Calculated results with some random noise added

| Compound | Symmetry | System | Theory | Reaction energy gain for Si_Ga(+1) + O_i(0) → Si_Ga–O_i(+1) [eV] |
|---|---|---|---|---|
| InGaZnO4 | P2/m | Si on Ga's site next to interstitial O, an ordered alloy | approximate HSE06 | 0.2 |